{"formula": "amorphous (HfO2)0.64(ZrO2)0.2(TiO2)0.16", "xc": "ML-r2SCAN+rVV10", "remark": "a learned potential made the glass", "average coordination number of the cations": 6.36}
{"formula": "amorphous Zr71Y29 oxide", "xc": "ML-r2SCAN+rVV10", "remark": "a learned potential made the glass", "average coordination number of the cations": 6.52}